However they are worded, all statements below give machine-learned estimates of the named method's results, not calculations or measurements. Some random noise has been added.

The bulk-to-interface transfer energy (dopant energy at the best interface site minus that in the semiconductor) obtained with estimated DFT-r2SCAN for an interface between Ta and Si (110) containing N on the Si sublattice (remark: an idealized interface) is -4.0 eV.
This section concerns the Al$_{\mathrm{i}}$-Pt$_{\mathrm{Sc}}$ associate in cubic scandium sesquioxide (Ia-3), whose binding energy for neutral pair from neutral constituents (energy cost of separating the pair) in estimated DFT-HSE06 is about 3.3 eV.
When Mo (110) on polar orthorhombic hafnia-structured ZrO$_{2}$ (210) with C at 7.8 atoms per nm² where the two meet (remark: this method failed a lab check: a work of adhesion's change between two substrates) is treated with estimated r²SCAN+rVV10, the film-substrate work of separation (including relaxation, with the impurity remaining on the surface where it is more stable) is about 1.4 J/m^2.
In the estimated DFT-HSE06 description of a nickel–arsenic defect pair (NiY–AsO) in cubic Y₂O₃, the binding energy E_b (neutral defects, positive = bound) is 2.73 eV.
[estimated r²SCAN+rVV10] The relaxed separation energy per unit area for Rh (001) on Ti$_{2}$N (111) with 2.3 atoms of P per square nanometre trapped beneath the film (remark: this method has passed no lab check, and failed one on pairs that react) is 4.0 J/m^2.
Our estimated DFT-r2SCAN estimate of the interfacial work of separation for an interface holding Cl at 2.9 atoms per nm² between Cr (110) and Na$_{2}$O (111) (remark: not checked against measurements) is 0.1 J/m^2.
Based on estimated DFT-r2SCAN, the relaxed adhesion energy (work per area to split the interface, minimized over which surface keeps the impurity) for the Rh (111)/Li$_{3}$PO$_{4}$ (110) boundary decorated with H impurities at 2.6e14 cm⁻² (remark: not checked against measurements) is estimated at 0.3 J/m^2.
For a system consisting of Bi_Si-Al_Ge in zinc-blende SiGe (ordered alloy structure), the estimated DFT-HSE06 pairing energy (neutral defects, > 0 is attractive) is 1.70 eV.
The value we adopt for the estimated DFT-HSE06 binding energy (positive if they attract) (between neutral defects) of a pair made of a substitutional boron impurity and a substitutional bismuth impurity (B$_\text{Ge}$–Bi$_\text{Ge}$) in diamond-cubic Ge is about 1.5 eV.
With the estimated DFT-r2SCAN functional, the work of separation (relaxed separated slabs minus the joined interface, per unit area, with the impurity on its preferred side) for an overlayer of Sn (100) on B-terminated ZrB$_{2}$ (0001) with O impurities at 8.0e14 cm⁻² at the buried interface (remark: not checked against measurements) works out to 0.5 J/m^2.
With the estimated r²SCAN+rVV10 functional, the interfacial work of separation for the Ti (0001)/Sr-terminated SrHfO$_{3}$ (010) interface after the addition of an amount of S equivalent to 0.71 ML (remark: this method failed a lab check: a work of adhesion's change between two substrates) works out to 0.9 J/m^2.
The estimated DFT-HSE06 functional places the binding energy (positive if they attract) (between neutral defects) for a pair made of an interstitial hafnium atom and zirconium-site arsenic (Hf_i–As_Zr) in monoclinic zirconia (P21/c, monoclinic) at about 4.15 eV.
Within estimated r²SCAN+rVV10, the interfacial work of separation (both surfaces relaxed, impurity retained by the one that binds it more strongly) for the W (110)/Y$_{2}$SiO$_{5}$ (-111) interface after the addition of N at a coverage of 0.64 ML (remark: this method failed a lab check: a work of adhesion's change between two substrates) comes to about 1.14 J/m^2.
Evaluating the work of separation (relaxed separated slabs minus the joined interface, per unit area, with the impurity on its preferred side) for the Li (110)/Nb-terminated NbB$_{2}$ (0001) interface after the addition of O at 1/3 monolayer coverage (remark: this method has passed no lab check, and failed one on pairs that react) with estimated r²SCAN+rVV10 gives 2.5 J/m^2.
